Estimated by a model fitted to DFT

surrogate hybrid DFT (HSE06) gives the La_Hf–O_i pair in m-hafnium(IV) oxide an association energy (positive if bound) for neutral defects of 1.09 eV.

surrogate hybrid DFT (HSE06) predicts that the B_Ga–La_Ga pair in beta-gallium sesquioxide has an association energy (positive if bound) for n-type limit, EF = Ec of 0.55 eV.

surrogate hybrid DFT (HSE06) predicts that Ga on Mg's site next to Sc on Mg's site in MgO (Fm-3m) has an association energy (positive if bound) for neutral defects of 1.5 eV.

ML-hybrid DFT (HSE06) gives the Zr_Al–Ni_i pair in rhombohedral lanthanum aluminium oxide an association energy (positive if bound) for neutral defects of 0.29 eV.

estimated hybrid DFT (HSE06) predicts that the Ba_Si–Cr_i pair in 4H-carborundum (P6_3mc, #186) has an association energy (positive if bound) for EF = Ev + Eg/2 of 2.35 eV.

surrogate hybrid DFT (HSE06) gives the Cu_i–Li_i pair in alpha-quartz silicon(IV) oxide (P3_221, #154) an association energy (positive if bound) for (Cu_i-Li_i)²⁺ from Cu_i⁺ + Li_i⁺ of -0.99 eV.

surrogate hybrid DFT (HSE06) predicts that Ga on O's site next to interstitial Fe in theta-Al2O3 (C2/m) has an association energy (positive if bound) for (Ga_O-Fe_i)⁴⁺ from Ga_O³⁺ + Fe_i⁺ of -0.83 eV.

ML-predicted hybrid DFT (HSE06) predicts that the Be_Ga–La_Ga pair in wurtzite gallium mononitride has an association energy (positive if bound) for neutral defects of 0.86 eV.

surrogate hybrid DFT (HSE06) gives the La_Hf–Ti_Zr pair in ordered Hf0.5Zr0.5O2 (Pc, #7) (long-range-ordered alloy) an association energy (positive if bound) for (La_Hf-Ti_Zr)³⁻ from La_Hf⁻ + Ti_Zr²⁻ of -0.16 eV.

ML-predicted hybrid DFT (HSE06) predicts that the C_O–V_La pair in hexagonal lanthanum sesquioxide (P-3m1, #164) has an association energy (positive if bound) for (C_O-V_La)⁵⁺ from C_O⁶⁺ + V_La⁻ of 3.61 eV.

surrogate hybrid DFT (HSE06) predicts that the Sb_Zr–C_i pair in monoclinic zirconium(IV) oxide (P2_1/c, #14) has an association energy (positive if bound) for (Sb_Zr-C_i)⁺ from Sb_Zr⁺ + C_i⁰ of 0.63 eV.

ML-hybrid DFT (HSE06) predicts that the In_Y–Si_O pair in cubic yttrium sesquioxide has an association energy (positive if bound) for (In_Y-Si_O)²⁻ from In_Y⁰ + Si_O²⁻ of 1.16 eV.

ML-estimated hybrid DFT (HSE06) gives the Ru_Si–H_i pair in elemental silicon-I an association energy (positive if bound) for neutral defects of 1.83 eV.